Surrogate-model predictions

## PrPt2(100) [Fd-3m]/Rb2S(111) [Fm-3m] Schottky contact, fit 2
ML-r²SCAN+rVV10 with HSE06 band edges results
remark: this method failed a lab check; 4f levels left out
E_c − E_F at the interface: 0.1 eV

## Re3Mo gate electrode on ZrO2
ML-r²SCAN results
remark: a learned potential made the glass; this method failed a lab check
effective gate work function φ_m,eff: 4.2 eV

## monoclinic HoGaBr6 [P21/c]
ML-r²SCAN results
shear modulus of elasticity: 4.7 GPa

## rhombohedral BaZnTi2N4 [R3]
ML-r²SCAN results
E_f: -1.3 eV per atom

## tetragonal HoRh2B2C [I4/mmm]
ML-r²SCAN results
B_0: 211 GPa

## RaSi4O9 [P321], Ra migration by the interstitial mechanism, charge: 2, path: the easiest
ML-r²SCAN on a learned potential's paths results
migration energy barrier: 2.5 eV

## largely disordered AlHf on amorphous HfO2 with 7 O/nm² between them
ML-r²SCAN results
remark: a learned potential made the glass
unrelaxed W_ad: 3.1 J m⁻²

## film of AgAlSe2(101) [I-42d] on Sb2AsS2(20-1) [C2/m]
ML-r²SCAN+rVV10 results
remark: this method failed a lab check
ideal work of separation: 0.4 J m⁻²

## tetragonal Pd4Zn2InSn [P4/mmm]
ML-r²SCAN results
free-carrier plasma frequency: 7.3 eV

## orthorhombic CdBe2S3 [Cmc21], cadmium diffusion via vacancies, ion charge: 1, path: the easiest
ML-r²SCAN on a learned potential's paths results
migration energy barrier: 0.9 eV

## trigonal Na4Ba2N [P-3m1]
ML-r²SCAN+rVV10 results
predicted energy band gap: 0.0 eV

## triclinic Pd7Au4Cd [P-1]
ML-r²SCAN results
predicted energy band gap: 0.0 eV